Surrogate-model predictions

compound  case  theory  complex binding energy with E_F at the conduction band's bottom [eV]
m-HfO2  complex of C on the Hf sublattice and Ca occupying one Hf site at nearest-neighbour separation  ML-estimated HSE06  -1.1